Machine-learning estimates, not calculations

[ML-estimated r²SCAN+rVV10] yttrium dihydride (111) [Fm-3m]/magnesium(0001) [P6_3/mmc] junction: work of separation = 1.15 J/m^2
[ML-estimated r²SCAN+rVV10] CuPd(110) on N-ended Ta2N(0001) (ε-Fe2N structure) (remark: this method has passed no lab check, and failed one on pairs that react): work of separation = 2.23 J/m^2
[ML-estimated r²SCAN+rVV10] Ba3Nb2O8(01-12) [R-3m]/zinc monoantimonide (001) [Pbca] junction: work of separation = 0.61 J/m^2
[ML-estimated r²SCAN+rVV10] titanium carbide (100) [Fm-3m]/AuSn4(110) [Ccce] junction: work of separation = 1.45 J/m^2
[ML-estimated r²SCAN+rVV10] C2/m TaTe2(20-1) on Fm-3m Ag(111): work of separation = 0.96 J/m^2
[ML-estimated r²SCAN+rVV10] Mn2Au(001) [I4/mmm]/aluminum antimonide (110) [F-43m] junction (remark: this method failed a lab check: work of separation): work of separation = 2.04 J/m^2
[ML-estimated r²SCAN+rVV10] I41/amd Sn(101) on P21/m HfTe3(001): work of separation = 0.64 J/m^2
[ML-estimated r²SCAN+rVV10] Ti2AlC(0001) [P6_3/mmc]/Ca2Pt3O8(0001) [R-3m] junction (remark: this method failed a lab check: work of separation): work of separation = 6.96 J/m^2
[ML-estimated r²SCAN+rVV10] I4/mcm CoSn2(101) on I4/mcm CsN3(100) (remark: this method failed a lab check: work of separation): work of separation = 0.32 J/m^2
[ML-estimated r²SCAN+rVV10] hafnium nitride (100) [Fm-3m]/NdRhO3(100) [Pnma] junction (remark: this method failed a lab check: work of separation): work of separation = 3.54 J/m^2
[ML-estimated r²SCAN+rVV10] chrome carbide (001) [Pnma]/niobium(110) [Im-3m] junction: work of separation = 5.25 J/m^2
[ML-estimated r²SCAN+rVV10] Im-3m K(110) on F-43m BN(110) (remark: this method failed a lab check: work of separation): work of separation = 0.92 J/m^2